Estimates from a network trained on simulations for known or invented materials (not first-principles results)

Q: What does ML-r²SCAN give for the TiRu/a-SiO2 interface (remark: a learned potential made the glass)?
A: The unrelaxed work of separation is 2.3 J/m².

Task: estimate the ML-r²SCAN result for the crystalline Ti3AlC4/a-Al2O3 interface, with 7 O/nm² at the interface (remark: a learned potential made the glass).
Answer: unrelaxed work of separation 2.3 J/m²